* MnTlCu2SbS4 (space group No. 1): ML-r2SCAN, without spin-orbit coupling, over all directions electron effective mass 0.85 m_e
* Li3V4CuO13 (space group No. 162): ML-DFT (r2SCAN) electron effective mass 11.9 m_e
* Mg3NiTe4F24 (space group No. 148): ML-r2SCAN+U electron effective mass 12.5 m_e
* GaMoGdO6 (space group P42nm): ML-DFT (r2SCAN) electron effective mass 1.45 m_e
* C3H6Sb4 (space group No. 14): ML-r2SCAN+rVV10 electron effective mass 0.56 m_e
* K2RbH3C3O9 (space group No. 57): ML-r2SCAN+rVV10 electron effective mass 0.77 m_e
* BaRh4S8 (space group No. 185): ML-DFT (r2SCAN) electron effective mass 1.80 m_e
* Sr2H2AtBr (space group P4mm): ML-r2SCAN+rVV10 electron effective mass 0.46 m_e
* KLiCdTe2 (space group No. 119): ML-r2SCAN+rVV10 electron effective mass 0.200 m_e
* NaMnBr3 (space group No. 62): ML-r2SCAN+rVV10 electron effective mass 2.34 m_e
* CuMnO2 (space group No. 63): ML-r2SCAN+U electron effective mass 1.15 m_e
* lanthanum zirconium oxide (space group No. 14): ML-DFT (r2SCAN) electron effective mass 1.41 m_e